According to ML-r2SCAN+rVV10, amorphous Si78Al22 oxide (remark: a learned potential made the glass) has an elastic modulus (E) of 74 GPa.
According to ML-r2SCAN, HfPd3 on 6H-SiC(000-1) has an interfacial energy γ of 1.65 J/m^2.
According to ML-r2SCAN, crystalline WZr on amorphous HfSiO4 with 4.5 O/nm² between them (remark: a learned potential made the glass; this method failed a lab check) has a Φ$_m$,eff of 4.06 eV.
According to ML-r2SCAN, RaPb3O4 (P-62c) (at 300 K) has a phonon thermal conductivity of the isotopically pure crystal of 1.63 W/m-K.
At the ML-r2SCAN level, Mg$_5$Sn$_3$ (No. 65) shows a shear elastic modulus of 15.7 GPa.
At the ML-r2SCAN level, Cu3Hf3S8 (R-3m) shows a ΔH$_f$ of -1.26 eV atom⁻¹.
According to ML-r2SCAN, ScRhSe$_3$ (No. 146) has a static dielectric constant κ of 24.5.
According to an ML model of a dielectric-dependent hybrid with spin–orbit coupling, the BaSnO$_3$–Na$_{0.5}$Ag$_{0.5}$TaO$_3$ heterointerface, strained to SrHfO$_3$ (001) (remark: this method failed a lab check) has a conduction band lineup (Na$_{0.5}$Ag$_{0.5}$TaO$_3$ measured from BaSnO$_3$) of 1.00 eV.
According to an ML model of a learned potential, amorphous Co88Ti12 oxide has a mass density of 4.17 g/cm³.
According to ML-r2SCAN, Mo3Br3Si8 (Pmm2) has a ΔH$_f$ of -0.29 eV atom⁻¹.
According to ML-HSE06 on a learned potential's paths, Mo vacancy hopping in SmMoO$_4$Br (No. 2) (ion charge: 2, path: the easiest) has an activation energy for migration of 2.13 eV.
According to ML-r2SCAN, La$_4$Hf$_4$ScTe$_{10}$ (No. 166) has a ΔH$_f$ of -1.25 eV atom⁻¹.
At the ML-r2SCAN level, LaZr2CN2 (P3m1) shows a ΔH$_f$ of -1.49 eV atom⁻¹.
According to ML-r2SCAN+rVV10 with HSE06 band edges, the YAlO$_3$(001)/Pt$_3$Sn(111) interface has a Schottky barrier Φ$_n$ of 4.08 eV.
According to ML-r2SCAN+rVV10, bilayer MgIn2Te4 (remark: this method failed a lab check) has a separation energy per unit area of 0.241 J/m^2.
According to ML-r2SCAN+rVV10, the Ru$_3$Br$_8$ bilayer (remark: this method failed a lab check) has a separation energy per unit area of 0.250 J/m^2.
According to ML-r2SCAN with HSE06's shift, Zr$_{0.68}$Nb$_{0.32}$O$_{2.16}$ glass (remark: a learned potential made the glass; this method failed a lab check) has a predicted E$_{Tauc}$ of 4.38 eV.
At the ML model of a dielectric-dependent hybrid with spin–orbit coupling level, the β-(In$_{0.25}$Ga$_{0.75}$)$_2$O$_3$–β-Al$_{1.5}$In$_{0.25}$Ga$_{0.25}$O$_3$ heterointerface, strained to β-Al$_{1.5}$In$_{0.25}$Ga$_{0.25}$O$_3$ ($\bar{2}$01) (remark: this method failed a lab check) shows a valence band lineup (β-In$_{0.5}$Ga$_{1.5}$O$_3$ measured from β-Al$_{1.5}$In$_{0.25}$Ga$_{0.25}$O$_3$) of 0.55 eV.
According to ML-HSE06, Ba$_4$YSn$_2$TaO$_{12}$ (No. 10) has a predicted E$_{gap}$ of 5.24 eV.
According to ML-r2SCAN, amorphous Hf42Al32Zr18B8 oxynitride with 28% N (remark: a learned potential made the glass) has a static relative permittivity ε$_r$ of 17.8.
According to ML-r2SCAN, HfPt$_3$ on top of 6H-SiC(0001) has an interfacial energy γ of 1.43 J/m^2.
According to ML-r2SCAN, Si$_4$BC$_4$P (No. 160) has a shear elastic modulus of 190 GPa.
According to ML-HSE06 with spin–orbit coupling, the Al$_{0.5625}$Ga$_{0.4375}$As$_{0.3125}$Sb$_{0.6875}$–InAlSb (43.75% In) heterointerface, strained to GaSb (001) (remark: this method failed a lab check) has a valence band lineup (Al$_{0.5625}$Ga$_{0.4375}$As$_{0.3125}$Sb$_{0.6875}$ measured from In$_{0.4375}$Al$_{0.5625}$Sb) of -0.20 eV.
According to ML-r2SCAN, Na$_3$Y$_4$AgSe$_6$S$_2$ (No. 1) has an electron band mass of 0.73 mₑ.